{"compound": "Ca2Ga3CrO8", "space_group": "R-3m", "method": "ML-r2SCAN+U", "hole mass (in the ab plane) [m_e]": 9}
{"compound": "BaIn2Bi3", "space_group": "Cm", "method": "ML-r²SCAN", "interband ε2 (1 eV)": 39}